ML estimates for possibly hypothetical materials (not simulated directly):

At the ML-r2SCAN level, the Ta3B4/Ga2AsP(110) metal-semiconductor junction shows an interface energy E_int of 1.60 J m-2.